Predictions of a model fitted to DFT for known or invented materials

We ran an ML model of the study of adsorption in HSE06 (starting from r2SCAN's structures) on a (001)-oriented surface of bismuth antimonate (P-1) and found that its ΔE_ads(CO) at the HSE06 level is -0.18 eV.